Machine-learning estimates, not calculations

V3Sn(111) (Pm-3n)/LaPb3(100) (Pm-3m) / ML-r2SCAN+rVV10 / work of separation 2.23 J/m²
HfW2(111) (Fd-3m)/Si2N2O(100) (Cmc21) / ML-r2SCAN+rVV10 (remark: this method failed a lab check: work of separation) / work of separation 3.98 J/m²
LaRu2(100) (Fd-3m)/Cu2ZnSnS4(100) (I-4) / ML-r2SCAN+rVV10 (remark: this method failed a lab check: work of separation) / work of separation 2.97 J/m²
MoC(10-10) (P-6m2)/CaZrO3(010) (Pnma) / ML-r2SCAN+rVV10 (remark: this method failed a lab check: work of separation) / work of separation 1.64 J/m²
AuZn(100) (Pm-3m)/MoS2(0001) (R3m) / ML-r2SCAN+rVV10 (remark: this method failed a lab check: work of separation) / work of separation 0.91 J/m²
Ir(110) (Fm-3m)/BaTiO3(100) (Amm2) / ML-r2SCAN+rVV10 (remark: this method failed a lab check: work of separation) / work of separation 2.2 J/m²
Pt3Si(11-1) (C2/m)/Ba2MgWO6(111) (Fm-3m) / ML-r2SCAN+rVV10 (remark: this method failed a lab check: work of separation) / work of separation 1.42 J/m²
Sn(100) (I41/amd)/MoSe2(0001) (P63/mmc) / ML-r2SCAN+rVV10 (remark: this method failed a lab check: work of separation) / work of separation 0.43 J/m²
film of Cd(0001) on tetragonal zirconia-structured ZrO2(001) / ML-r2SCAN+rVV10 (remark: this method failed a lab check: a work of adhesion's change between two substrates) / work of separation 0.55 J/m²
TiTc(110) (Pm-3m)/FeAl3Si2(110) (Pbcn) / ML-r2SCAN+rVV10 / work of separation 4 J/m²
Fm-3m Ni(111) on I-4 Ni3P(100) / ML-r2SCAN+rVV10 / work of separation 3.83 J/m²
film of Al3Sc(111) on MoN(10−11) / ML-r2SCAN+rVV10 (remark: this method has passed no lab check, and failed one on pairs that react) / work of separation 3.35 J/m²